Estimates for ideal, clean interfaces

## I4/mmm In(110) on R-3m NaHoS2(10-11)
ML-predicted r2SCAN+rVV10 results
remark: this method failed a lab check: work of separation
work of interfacial separation: 0.64 J/m2

## Ta$_{2}$C(0001) grown on Ta$_{2}$N(0001)
ML-predicted r2SCAN+rVV10 results
work of interfacial separation: 6.5 J/m2